{"formula": "Ca3InP3", "sg": "Pnma", "xc": "ML-HSE06", "estimated energy gap [eV]": 1.5}
{"formula": "ZnTl2F4", "sg": "I4/mmm, no. 139", "xc": "ML-HSE06", "estimated energy gap [eV]": 4.6}
{"formula": "Ca2Na2C2O7", "sg": "P-3, no. 147", "xc": "ML-HSE06", "estimated energy gap [eV]": 6.4}
{"formula": "SnNi8CrBe7As7", "sg": "P2/m, no. 10", "xc": "ML-HSE06", "estimated energy gap [eV]": 0.0}
{"formula": "AlGeSe", "sg": "R-3m", "xc": "ML-DD-r2SCANH with spin-orbit coupling", "estimated energy gap [eV]": 1.4}
{"formula": "WIn2Sr3O9", "sg": "P-3m1, no. 164", "xc": "ML-GW (G0W0@r2SCAN)", "estimated energy gap [eV]": 4.6}
{"formula": "YAgF6", "sg": "Imm2", "xc": "ML-HSE06", "estimated energy gap [eV]": 3.0}
{"formula": "FeV2MgLaO7", "sg": "P-1, no. 2", "xc": "ML-HSE06", "estimated energy gap [eV]": 1.8}
{"formula": "La2O6S", "sg": "C2/c, no. 15", "xc": "ML-GW (G0W0@r2SCAN)", "estimated energy gap [eV]": 8.0}
{"formula": "Tl2CaSnO6", "sg": "R3", "xc": "ML-HSE06", "estimated energy gap [eV]": 1.9}
{"formula": "NH4HF2", "sg": "Pmna, no. 53", "xc": "ML-HSE06", "estimated energy gap [eV]": 9.4}
{"formula": "Ga2AgHgCs4", "sg": "P4_2/m, no. 84", "xc": "an ML model of an optimally tuned hybrid with spin-orbit coupling", "estimated energy gap [eV]": 1.0}
{"formula": "Mg3Ba10As3I2F15", "sg": "P4/nmm, no. 129", "xc": "ML-HSE06", "estimated energy gap [eV]": 2.2}
{"formula": "Y3LaS6O24", "sg": "C2/c, no. 15", "xc": "ML-HSE06", "estimated energy gap [eV]": 7.3}
{"formula": "In2SiTe4", "sg": "I-4, no. 82", "xc": "ML-HSE06", "estimated energy gap [eV]": 1.2}
{"formula": "Pd5As3", "sg": "Pmmn", "xc": "ML-HSE06", "estimated energy gap [eV]": 0.0}
{"formula": "VCa17Ba9O27", "sg": "P3m1, no. 156", "xc": "ML-HSE06", "estimated energy gap [eV]": 2.0}
{"formula": "CsAuS2O8", "sg": "P2_1/c, no. 14", "xc": "ML-HSE06", "estimated energy gap [eV]": 3.5}
{"formula": "Na3VP8Pt2S8", "sg": "P-1, no. 2", "xc": "ML-GW (G0W0@r2SCAN)", "estimated energy gap [eV]": 1.7}
{"formula": "ReSbO2F8", "sg": "P2_1/c, no. 14", "xc": "ML-HSE06", "estimated energy gap [eV]": 5.6}
{"formula": "C10H8Cl2N2OPb", "sg": "C2", "xc": "ML-HSE06", "estimated energy gap [eV]": 3.3}
{"formula": "In3As4RuAu3S6", "sg": "Cc", "xc": "ML-HSE06", "estimated energy gap [eV]": 1.1}
{"formula": "Te11H13Cl2N3OPt", "sg": "P-1, no. 2", "xc": "ML-HSE06", "estimated energy gap [eV]": 1.2}
{"formula": "PrBaSi2S6", "sg": "Pmc2_1, no. 26", "xc": "ML-HSE06", "remark": "4f levels left out", "estimated energy gap [eV]": 2.3}